formula; functional; remark; electron barrier from the first layer into the second [eV]
Hg0.5625Cd0.4375Se/In0.125Al0.75Ga0.125As0.8125Sb0.1875 on InP(001); ML-HSE06 with spin–orbit coupling; this method failed a lab check; 1.4
In0.8125Ga0.1875As0.5625P0.4375/In0.625Ga0.375As heterojunction, (001) orientation, at the in-plane lattice constant of InP; ML-HSE06 with spin–orbit coupling; this method failed a lab check; -0.2
GaAs/AlAs0.5Sb0.5 on InSb(001); ML-HSE06 with spin–orbit coupling; this method failed a lab check; 1.0
In0.1875Al0.125Ga0.6875As0.125P0.875/In0.625Al0.375As0.5P0.5 heterojunction, (001) orientation, at the in-plane lattice constant of GaAs; ML-HSE06 with spin–orbit coupling; this method failed a lab check; -0.1
InSb/Cd0.4375Mg0.5625Te heterojunction, (110) orientation, at the in-plane lattice constant of GaSb; ML-HSE06 with spin–orbit coupling; this method failed a lab check; 0.7
Al0.875Ga0.125As0.1875P0.8125/In0.5Al0.125Ga0.375As heterojunction, (001) orientation, at the in-plane lattice constant of AlSb; ML-HSE06 with spin–orbit coupling; this method failed a lab check; -0.3
In0.625Al0.1875Ga0.1875P/In0.3125Al0.25Ga0.4375As heterojunction, (001) orientation, at the in-plane lattice constant of AlP; ML-HSE06 with spin–orbit coupling; this method failed a lab check; -0.1
In0.5Ga0.5P/In0.5625Ga0.4375As0.0625P0.9375 heterojunction, (001) orientation, at the in-plane lattice constant of InP; ML-HSE06 with spin–orbit coupling; this method failed a lab check; -0.1
In0.3125Ga0.6875As0.375Sb0.625/InAs heterojunction, (001) orientation, at the in-plane lattice constant of InP; ML-HSE06 with spin–orbit coupling; this method failed a lab check; -0.6
Al0.875Ga0.125As0.1875P0.8125/In0.625Ga0.375P heterojunction, (001) orientation, at the in-plane lattice constant of InP; ML-HSE06 with spin–orbit coupling; this method failed a lab check; 0.1
In0.4375Al0.5625As/Al0.25Ga0.75As0.375P0.625 heterojunction, (001) orientation, at the in-plane lattice constant of InP; ML-HSE06 with spin–orbit coupling; this method failed a lab check; -0.1
In0.125Al0.875As/In0.5625Ga0.4375As heterojunction, (001) orientation, at the in-plane lattice constant of InP; ML-HSE06 with spin–orbit coupling; this method failed a lab check; -0.7
Hg0.25Cd0.5625Mg0.1875Te/Zn0.875Cd0.125S0.1875Se0.8125 heterojunction, (110) orientation, at the in-plane lattice constant of CdTe; ML-HSE06 with spin–orbit coupling; this method failed a lab check; -0.6
In0.3125Al0.6875As/In0.0625Ga0.9375As0.75Sb0.25 heterojunction, (001) orientation, at the in-plane lattice constant of InP; ML-HSE06 with spin–orbit coupling; this method failed a lab check; -0.5
Si0.90625Ge0.03125Sn0.0625/Ge heterojunction, (001) orientation, at the in-plane lattice constant of Ge; ML-HSE06 with spin–orbit coupling; this method failed a lab check; 0.6
GaAs0.5P0.25Sb0.25/In0.5Al0.5P heterojunction, (001) orientation, at the in-plane lattice constant of InP; ML-HSE06 with spin–orbit coupling; this method failed a lab check; 0.2
InAs/AlAs0.625Sb0.375 heterojunction, (110) orientation, at the in-plane lattice constant of GaSb; ML-HSE06 with spin–orbit coupling; this method failed a lab check; 1.1
In0.6875Ga0.3125As/GaAs heterojunction, (001) orientation, at the in-plane lattice constant of InAs; ML-HSE06 with spin–orbit coupling; this method failed a lab check; 0.2
In0.5Al0.1875Ga0.3125As/MgSe0.625Te0.375 heterojunction, (001) orientation, at the in-plane lattice constant of In0.75Ga0.25As; ML-HSE06 with spin–orbit coupling; this method failed a lab check; 1.0
AlAs0.1875Sb0.8125/In0.875Al0.125As0.375P0.625 heterojunction, (001) orientation, at the in-plane lattice constant of InP; ML-HSE06 with spin–orbit coupling; this method failed a lab check; -0.6
GaAs0.625Sb0.375/GaAs0.875P0.125 on InAs(001); ML-HSE06 with spin–orbit coupling; this method failed a lab check; -0.1
In0.0625Al0.4375Ga0.5As0.6875Sb0.3125/GaSb on AlP(001); ML-HSE06 with spin–orbit coupling; this method failed a lab check; -0.1
Al0.6875Ga0.3125As0.4375Sb0.5625/In0.1875Al0.6875Ga0.125As0.375Sb0.625 heterojunction, (001) orientation, at the in-plane lattice constant of In0.75Al0.25As; ML-HSE06 with spin–orbit coupling; this method failed a lab check; 0.0
In0.3125Ga0.6875As/In0.9375Al0.0625P0.625Sb0.375 heterojunction, (001) orientation, at the in-plane lattice constant of GaAs; ML-HSE06 with spin–orbit coupling; this method failed a lab check; 0.1
In0.8125Ga0.1875As0.6875P0.3125/Al0.9375Ga0.0625P on InP(001); ML-HSE06 with spin–orbit coupling; this method failed a lab check; 0.3
CdS0.8125Se0.1875/Hg0.0625Zn0.9375Se0.375Te0.625 heterojunction, (110) orientation, at the in-plane lattice constant of GaSb; ML-HSE06 with spin–orbit coupling; this method failed a lab check; 0.7
AlAs/Si0.40625Ge0.59375 on Si0.75Ge0.25(001); ML-HSE06 with spin–orbit coupling; this method failed a lab check; 0.1
GaAs0.375Sb0.625/Al0.9375Ga0.0625As heterojunction, (001) orientation, at the in-plane lattice constant of GaAs; ML-HSE06 with spin–orbit coupling; this method failed a lab check; -0.1
In0.25Ga0.75N/Al0.6875Ga0.3125N on AlN(0001); ML-HSE06 with spin–orbit coupling; this method failed a lab check; 1.6
GaAs/In0.5Al0.1875Ga0.3125P on InP(001); ML-HSE06 with spin–orbit coupling; this method failed a lab check; 0.4
In0.4375Al0.5625As0.25Sb0.75/In0.25Ga0.75Sb heterojunction, (001) orientation, at the in-plane lattice constant of GaSb; ML-HSE06 with spin–orbit coupling; this method failed a lab check; -0.3
GaAs0.3125P0.6875/GaAs heterojunction, (110) orientation, at the in-plane lattice constant of GaP; ML-HSE06 with spin–orbit coupling; this method failed a lab check; -0.2